Within ML-r2SCAN meta-GGA, the (010) face of MnCu2Pd4W (C2/m) is found to have a WF of 4.66 eV.